Surrogate-model predictions

With ML-HSE06, we obtain for the As-on-Ge substitution directly beside an extra Mn atom between lattice sites in SiGe, ordered as zinc blende (the real alloy is random) (remark: shallow levels aren't counted) a +2/+1 charge-state transition energy above the VBM of 0.45 eV.